Estimates for ideal, clean interfaces

ζ-Fe2N-type W2C(010) on an orthorhombic Ag2GeO3(001) substrate by ML-r2SCAN+rVV10 (remark: this method failed a lab check: work of separation) => work of separation 3.2 J/m²
Al(001) on B-ended Mo2B(001) (CuAl2 structure) by ML-r2SCAN+rVV10 (remark: this method has passed no lab check, and failed one on pairs that react) => work of separation 3.4 J/m²